compound, space group, case, theory, result
Ga3Lu5O12, R-3, temperature: 300, ML-r2SCAN, mean lattice thermal conductivity with one isotope of each element at 300 K by the Boltzmann equation in r2SCAN 9 W/(m K)
Li2Ni2GaAlO6, C2, 300 K, ML-r2SCAN+U, isotopically pure lattice thermal conductivity 12 W/(m K)
CdInAsS, P3m1, -, ML-r2SCAN, mean lattice thermal conductivity with one isotope of each element at 300 K by the Boltzmann equation in r2SCAN 14 W/(m K)
HfVSi2O7, C2, 300 K, ML-r2SCAN+U, isotopically pure lattice thermal conductivity 7 W/(m K)